Estimates for ideal, clean interfaces

[surrogate r²SCAN+rVV10] PtCoO₂(011̄2) deposited on Na(110): work of separation W_sep = 1.59 J m-2
[surrogate r²SCAN+rVV10] TiN(001) on GaN(11−20) (wurtzite structure) (remark: this method failed its lab check): work of separation W_sep = 1.19 J m-2